Surrogate-model predictions

Compound; Symmetry; Case; Method; Remark; Result
α-Al2O3; -; beryllium at an aluminum site paired with an iron interstitial; ML-estimated HSE06; shallow levels aren't counted; thermodynamic charge transition level (+1/0) from the valence band 3.87 eV
2H-WS2; P63/mmc; B_W substitutional defect paired with I at a site normally held by S at nearest-neighbour distance; ML-predicted HSE06; shallow levels aren't counted; transition level below conduction band (0/-1) 1.29 eV